Crystal, Space group, System, Method, Remark, Result
Mn3CaB2, P-6, -, ML-r2SCAN, -, shear modulus of elasticity 71 GPa
Zr5Ge3(10-10) [P63/mcm]/In(001) [I4/mmm], -, -, ML-r2SCAN+rVV10, this method failed a lab check, ideal work of separation (W_sep) 2.6 J m-2
amorphous Si37B34Hf29 oxide, -, -, ML-r2SCAN+rVV10, a learned potential made the glass, mass density (ρ) 4.1 g cm⁻³
(100)-oriented CrAsS surface, P213, from the bulk band edges, ML-HSE06, -, ionisation energy 5.7 eV
NiAl(110) on top of LaScO3(100), -, -, ML-r2SCAN+rVV10 with HSE06 band edges, -, n-type barrier height 2.2 eV
Ru3Tl/a-HfO2 stack, -, -, ML-r2SCAN, a learned potential made the glass, unrelaxed work of separation 0.6 J m-2
Pr2Ge2O7, Fd-3m, "neutral O vacancy defect, μ_O at the O-rich limit", ML-r2SCAN, -, ΔEf 5.2 eV
YB2–β-Ga2O3(001) interface, -, -, ML-r2SCAN, -, γ_int -2.4 J m-2